Approximate values from a learned model for materials that may not exist

| Formula | Method | Mass density [g/cc] |
|---|---|---|
| amorphous Si-Al-Y-O-N (cation ratio Si:Al:Y = 55:27:18, N/(N+O) = 0.25) | an ML model of a learned potential | 3.21 |
| amorphous Ge–Si–S (13 at.% Ge, 16 at.% Si and 71 at.% S) | an ML model of a learned potential | 1.89 |
| amorphous Ga–As–Sb–Se–S (9 at.% Ga, 7 at.% As, 18 at.% Sb, 28 at.% Se and 38 at.% S) | an ML model of a learned potential | 4.14 |
| amorphous As38Al33Sr29 oxide | an ML model of a learned potential | 3.72 |
| amorphous Ge–Si–Te–Se (13 at.% Ge, 6 at.% Si, 76 at.% Te and 5 at.% Se) | an ML model of a learned potential | 5.16 |
| amorphous TiSiAlOx (Ti:Si:Al = 47:30:23) | an ML model of a learned potential | 3.17 |
| amorphous Ga-Al-O-N (cation ratio Ga:Al = 51:49, N/(N+O) = 0.36) | an ML model of a learned potential | 3.75 |
| amorphous Si22S71Te7 | an ML model of a learned potential | 2.05 |
| amorphous Si57Al33Y10 oxynitride with 11% N | an ML model of a learned potential | 2.82 |
| amorphous Ge–Se–S (35 at.% Ge, 45 at.% Se and 20 at.% S) | an ML model of a learned potential | 3.66 |
| amorphous Al-Si-O-N (cation ratio Al:Si = 52:48, N/(N+O) = 0.1) | an ML model of a learned potential | 2.62 |
| amorphous Si-La-O-N (cation ratio Si:La = 87:13, N/(N+O) = 0.21) | an ML model of a learned potential | 3.02 |